# Learned estimates of DFT results for real and hypothetical materials

We ran ML-r2SCAN with HSE06 band edges on a magnesium dopant on a silicon site in 9R-BaSiO3 (at the allowed chemical potentials that minimize its formation energy) (remark: further charges may be stable) and found that its formation energy with the Fermi level at midgap is -1.87 eV.
When an arsenic dopant on a selenium site in Sb4(P2Se6)3 (P2_1/c, monoclinic) (at the allowed chemical potentials that minimize its formation energy) is calculated with ML-r2SCAN+rVV10 with HSE06 band edges (remark: further charges may be stable), the formation energy with the Fermi level at midgap is 0.79 eV.
We ran ML-r2SCAN+rVV10 with HSE06 band edges on an arsenic dopant on a sulfur site in Bi2Se2S (R3m, rhombohedral) (at the allowed chemical potentials that minimize its formation energy) (remark: further charges may be stable) and found that its formation energy with the Fermi level at midgap is 0.68 eV.
We ran ML-r2SCAN+rVV10 with HSE06 band edges on I on Te's site in Cu3TaTe4 (P-43m) (in the growth that favours it most) (remark: further charges may be stable) and found that its formation energy with the Fermi level at midgap is 1.49 eV.
We ran ML-r2SCAN+rVV10 with HSE06 band edges on a nitrogen dopant on a selenium site in SrAg2Se2 (I4/mmm, tetragonal) (at the allowed chemical potentials that minimize its formation energy) (remark: further charges may be stable) and found that its formation energy with the Fermi level at midgap is 4.30 eV.
When an iron dopant on a lead site in Ba2Sr4Pb9O24 (C2/m, monoclinic) is calculated with an ML model of the study of a defect (r2SCAN, against HSE06's band edges) (remark: further charges may be stable), the defect formation energy E_f (E_F at midgap, most favorable chemical potentials) is 0.83 eV.
We ran ML-r2SCAN with HSE06 band edges on Gd vacancy in GdBO3 (R-3c) (in the growth that favours it most) (remark: further charges may be stable) and found that its formation energy with the Fermi level at midgap is 0.82 eV.
When a promethium dopant on a gallium site in Ga2SiSe (I-42d, tetragonal) (at the allowed chemical potentials that minimize its formation energy) is calculated with ML-r2SCAN with HSE06 band edges (remark: further charges may be stable), the formation energy with the Fermi level at midgap is 3.02 eV.